Rough figures, taken from calculations and perturbed at random.

Evaluating the segregation energy (from the interior of Si0.75Ge0.25) for a substitutional Tl impurity (Ge or Si site) at the Si$_{0.75}$Ge$_{0.25}$-on-Si(001) interface (0.84×10¹⁴ per cm²) (remark: the alloy is an ordered stand-in) with approximate r2SCAN gives 0.08 eV.
Here the transition level above valence band (-2/-3) for a zirconium–oxygen divacancy (VZr–VO) in monoclinic zirconia is given by approximate PBE0 as 5.12 eV.
If approximate HSE06 is used for fluorine incorporated on the oxygen sublattice (FO) in ZrSiO$_{4}$ (zirconium silicate) (I4$_{1}$/amd), the resulting metastable transition level below conduction band (+1/0) is 1.31 eV.
Using approximate r2SCAN+rVV10 with HSE06 band edges, we find that the conduction offset (film less substrate) for P4/ncc Sr3SiO5(101) on F-43m InSb(110) is about 2.6 eV.
Using approximate r2SCAN, we find that the lowest energy found relative to the nearest pair (charge 0, 3.73 Å apart) for the sulfur-magnesium pair (SN–MgGa) in wurtzite gallium nitride is -0.06 eV.
With the approximate r2SCAN functional, the energy relative to the main interface site (in place of Ge, in the interior of Si0.25Ge0.75) for Zn in place of Ge or Si at the interface of Ge on Si0.25Ge0.75(001) (1.59×10¹⁴ per cm²) (remark: the alloy is an ordered stand-in) works out to 0.15 eV.
This section concerns the vacancy-germanium pair (VO–GeAl) in alpha-alumina (R$\bar{3}$c) (remark: Ge_Al–v_O can rearrange into a lower defect), whose transition level above valence band (+1/0) in approximate HSE06 is about 6.05 eV.
Q: What is the approximate HSE06 with spin–orbit coupling hole barrier from the first layer into the second for a GaSb/In$_{0.625}$Al$_{0.25}$Ga$_{0.125}$As$_{0.625}$Sb$_{0.375}$ heterostructure on InAs(110)? A: about 0.4 eV.
Turning to Sc on ZnO(000-1) (remark: this method failed its lab check), the approximate r2SCAN with HSE06 band edges hole barrier amounts to about 3.35 eV.
This section concerns As on N's site next to a vacancy of Ga in wurtzite GaN (P63mc) (remark: As_N–v_Ga(0) can rearrange into a lower defect; As_N–v_Ga can rearrange into a lower defect), whose transition level above valence band (0/-1) in approximate HSE06 is about 2.2 eV.
The short answer is that the approximate PBE0 binding energy (positive if they attract) (Ge_Al(+1) + Ti_Al(0) → Ge_Al–Ti_Al(+1)) for the titanium-germanium pair (TiAl–GeAl) in α-alumina (R$\bar{3}$c) is about -0.23 eV.
Density functional theory with approximate HSE06 puts the binding energy (positive if they attract) (between neutral defects) for the phosphorus-fluorine pair (PC–FC) in 4H-silicon carbide at 1.5 eV.
As for Mg migration by the vacancy mechanism in GaN (P63mc, wurtzite, on Ga's site, paired with a vacancy of Ga, charge -4) (remark: The guest and the vacancy have formal charges of one sign, so they may repel, and be kept together only by the definition), the top of the highest hop in which the guest moves with approximate r2SCAN comes out at about 1.70 eV.
Estimated binding energy (positive if they attract) (C_Al(-2) + Ca_Al(-1) → C_Al–Ca_Al(-3)) for the calcium-carbon pair (CaAl–CAl) in α-alumina (remark: the host may rearrange around C_Al(-2)) (approximate HSE06): about -0.02 eV.
With exchange and correlation described by approximate r2SCAN+rVV10 with HSE06 band edges, the electron barrier from the lower sheet into the upper for PtS2 on WSe2 is about -0.7 eV.
The approximate dielectric-dependent hybrid with spin–orbit coupling data give the electron barrier from the first layer into the second for a β-Al$_{0.75}$In$_{0.25}$GaO$_{3}$/β-Al$_{0.75}$In$_{0.5}$Ga$_{0.75}$O$_{3}$ heterostructure on β-Ga$_{2}$O$_{3}$(001) as about -0.22 eV.
The approximate HSE06 prediction for the transition level above valence band (-1/-3) of the tantalum-nitrogen pair (TaHf–NO) in ferroelectric orthorhombic hafnium oxide (remark: some electrons of N_O–Ta_Hf(-3) may be the host's own) is 5.49 eV.
